neodymium gallate (001) on top of cubic cadmium selenide (100) was studied in ML-r2SCAN+rVV10 (remark: this method failed a lab check), where its work of separation equals 0.78 J/m².